A fitted model's guesses

Q: What does ML-r²SCAN give for NaRuO2 [Pnnm]?
A: The bulk modulus is 158 GPa.

Task: estimate the ML-r²SCAN result for tetragonal Sn(SO4)2 [P4/mmm, no. 123].
Answer: bulk modulus 69 GPa

Q: What does ML-r²SCAN+rVV10 give for triclinic GaBiO2 [P-1, no. 2]?
A: The bulk modulus is 106 GPa.

Q: What does ML-r²SCAN give for Cu2AgAu3 [P4/mmm]?
A: The bulk modulus is 144 GPa.

Q: What does ML-r²SCAN give for Sr16Ga2Sn7Bi14As [Cm]?
A: The bulk modulus is 32.3 GPa.

Task: estimate the ML-r²SCAN+rVV10 result for monoclinic C2H9Cs4O4P [Cc, no. 9].
Answer: bulk modulus 17.5 GPa

Q: What does ML-r²SCAN give for orthorhombic Ca2Ni7P4 [Pmn2_1, no. 31]?
A: The bulk modulus is 146 GPa.

Task: estimate the ML-r²SCAN result for Sr2PdGa3 [P-6m2].
Answer: bulk modulus 49.6 GPa